Properties predicted by machine learning for materials that may not exist (not simulated directly):

Task: estimate the ML-r²SCAN result for Pb2FeTaO6 (No. 107) (at 300 K).
Answer: isotopically pure lattice thermal conductivity 1.80 W/(m K)

Q: What does ML-r2SCAN+rVV10 with HSE06 band edges give for R-3m NaLuS2(10-14) on P-3m1 La2O3(0001), fit 2?
A: The valence offset (film less substrate) is 1.21 eV.

Q: What does ML-HSE06 give for a Si vacancy (V_{Si}) in InSiSe3 (No. 162) (remark: further charges may be stable)?
A: The transition level above valence band (+1/0) is 0.86 eV.

Q: What does ML-r2SCAN+rVV10 give for CoTa2S5 (No. 12)?
A: The shear modulus is 33.0 GPa.

Task: estimate the ML-r²SCAN result for K4MgBr6 (No. 167).
Answer: predicted band gap 4.77 eV

Q: What does ML-GGA-PBEsol give for the La20Te6Ir7Pt3 (100) surface (No. 25)?
A: The work function is 3.04 eV.

Q: What does ML-r²SCAN give for Zr0.45Ta0.26Y0.19Hf0.1O2.035 glass (remark: a learned potential made the glass)?
A: The static dielectric constant is 21.5.

Q: What does ML-r2SCAN+rVV10 give for SiAlZrOxNy glass (Si:Al:Zr = 54:30:16, O:N = 76:24) (remark: a learned potential made the glass)?
A: The Young's modulus is 126 GPa.

Task: estimate the ML-HSE06 result for BiInO3 (No. 1).
Answer: electronic permittivity 4.89

Task: estimate the ML-r²SCAN result for amorphous As38Ga19Ge20Se23 (remark: a learned potential made the glass).
Answer: static dielectric constant 17.3

Q: What does ML-r2SCAN with HSE06 band edges give for O-site F (F_{O}) in Ba2P2TeO9 (No. 2) (remark: further charges may be stable)?
A: The transition level above valence band (+1/0) is 3.46 eV.

Task: estimate the ML-r2SCAN+rVV10 result for YScCu2PoBr7 (No. 29).
Answer: formation energy -1.32 eV/atom

Q: What does ML-r²SCAN give for a neutral Ga vacancy in CrMn2GaN (P4/mmm) (Ga-rich)?
A: The formation energy is 1.74 eV.

Task: estimate the ML-r²SCAN result for Mg4PtAg (No. 187).
Answer: shear modulus 28.3 GPa

Q: What does ML-HSE06 + SOC give for the junction between GaSb and In0.1875Al0.4375Ga0.375Sb on a (001) InP substrate (remark: this method failed a lab check)?
A: The hole barrier from the first layer into the second is 0.13 eV.

Task: estimate the ML model of a learned potential result for Si0.55Al0.31Ta0.14O1.915 glass.
Answer: density 3.06 g/cm³

Q: What does ML-r2SCAN+U give for Mg2Fe3AsS6O3 (P-1)?
A: The shear modulus is 22.7 GPa.

Q: What does ML-r2SCAN+rVV10 with HSE06 band edges give for a Pm-3m FeRh (111)/R-3m Bi2Se3 (0001) stack (remark: this method failed a lab check)?
A: The electron barrier is -0.69 eV.

Task: estimate the ML-r2SCAN on a learned potential's paths result for Ca vacancy hopping in CaSnO3 (No. 221) (ion charge: 2, path: the easiest).
Answer: migration barrier 2.11 eV

Task: estimate the ML-r2SCAN+rVV10 result for Cmcm ScGe2 (010) deposited on I-42d AgAlSe2 (101) (remark: this method failed a lab check).
Answer: work of separation 1.31 J/m²

Q: What does ML-r2SCAN+rVV10 give for R-3m Ba2PCl (10-14) deposited on R-3m CdCl2 (0001) (remark: this method failed a lab check)?
A: The work of separation is 0.30 J/m².

Task: estimate the ML-r²SCAN result for a neutral Sc vacancy (V_{Sc}) in Sc3Co7Ni5 (No. 148) (Sc-rich).
Answer: formation energy 3.15 eV

Task: estimate the ML-r2SCAN with HSE06 band edges result for CuTe on β-Ga2O3(001) (remark: this method failed a lab check).
Answer: electron barrier 1.01 eV

Q: What does ML-HSE06 give for Ag2ZnGeS4 (No. 121)?
A: The electronic permittivity is 5.83.

Task: estimate the ML-r2SCAN+rVV10 result for Gd2HfS5 (No. 62) (at 300 K).
Answer: isotopically pure lattice thermal conductivity 3.3 W/(m K)

Q: What does ML-GGA-PBEsol give for LaSm2Th4Nb11N21 (No. 44)?
A: The phonon-limited resistivity at 300 K is 75 μΩ cm.

Q: What does ML-r2SCAN+U give for LaYW2O8 (P-3m1)?
A: The mean linear thermal expansion at 300 K is 1.9 ppm/K.

Task: estimate the ML-RPBE result for the (010) surface of Sc3SiTe2 (Immm).
Answer: adsorption energy of H by RPBE 0.04 eV

Task: estimate the ML-r²SCAN result for Li12Ag36Po5Te2 (No. 147).
Answer: shear modulus 20.6 GPa

Q: What does ML-r2SCAN+rVV10 give for glassy Ta59Zr41 (remark: a learned potential made the glass)?
A: The formation energy is 0.18 eV/atom.

Q: What does ML-r²SCAN give for a single Al ↔ V site swap in Heusler Co2VAl (charge: 0)?
A: The energy to exchange two nearby atoms is 1.11 eV.

Q: What does ML-r2SCAN+rVV10 give for Hf0.5La0.26Zr0.24O1.87 glass (remark: a learned potential made the glass)?
A: The formation energy is -3.75 eV/atom.